| compound | space group | case | method | remark | result |
|---|---|---|---|---|---|
| monoclinic LiTi2Se4(100) surface | No. 12 | - | an ML model of the study of adsorption in HSE06 (starting from r²SCAN's structures) | - | adsorption energy of H by HSE06 0.80 eV |
| trigonal MgMn2Sb2 | No. 164 | Mg-on-Mn antisite defect (MgMn), under the most favorable growth conditions for the defect | ML-r²SCAN with HSE06 band edges | further charges may be stable | formation energy with Fermi level in mid gap 0.29 eV |
| rhombohedral Sr3V7C9 | No. 167 | - | ML-r2SCAN meta-GGA | - | estimated band gap 0.00 eV |
| cubic CsGaRu(CN)6 | No. 216 | - | ML-r2SCAN meta-GGA | - | estimated band gap 4.48 eV |